formula; theory; remark; ρ [g/cm^3]
melt-quenched amorphous Mg0.59Si0.41O0.735N0.45; ML-r²SCAN+rVV10; a learned potential made the glass; 2.89
melt-quenched amorphous InO0.409N0.727; ML-r²SCAN+rVV10; a learned potential made the glass; 6.85
a-Co28Ni30Fe24Ta18; ML-r²SCAN; a learned potential made the glass; 10.82
melt-quenched amorphous As54Ge16Se30; ML-r²SCAN+rVV10; a learned potential made the glass; 4.61
a-Fe53B26Co21; ML-r²SCAN; a learned potential made the glass; 7.50
melt-quenched amorphous 67.4SiO2–23.9TiO2–4.9Ga2O3–3.8Al2O3 (mol%); ML-r²SCAN+rVV10; a learned potential made the glass; 2.67
melt-quenched amorphous Nb36In10S54; ML-r²SCAN+rVV10; a learned potential made the glass; 5.02
melt-quenched amorphous 63.9SiO2–26.5Al2O3–9.5Y2O3 (mol%); ML-r²SCAN+rVV10; a learned potential made the glass; 3.00
melt-quenched amorphous 27.1Al2O3–49.6MgO–17.3La2O3–6Ta2O5 (mol%); ML-r²SCAN+rVV10; a learned potential made the glass; 4.66
amorphous Ti64La36 oxide; ML-r²SCAN+rVV10; a learned potential made the glass; 4.95
amorphous Hf76Ti14La10 oxide; ML-r²SCAN+rVV10; a learned potential made the glass; 8.43
amorphous Hf82Ga13Sb5 oxide; ML-r²SCAN+rVV10; a learned potential made the glass; 8.85
amorphous La48Bi21Nb16Si15 oxide; ML-r²SCAN+rVV10; a learned potential made the glass; 6.11
melt-quenched amorphous 63SiO2–17.1Nb2O5–11.6Y2O3–8.2Bi2O3 (mol%); ML-r²SCAN+rVV10; a learned potential made the glass; 4.16
melt-quenched amorphous As6In6Te82Se6; ML-r²SCAN+rVV10; a learned potential made the glass; 5.67
melt-quenched amorphous Ag26Se59Te15; ML-r²SCAN+rVV10; a learned potential made the glass; 6.05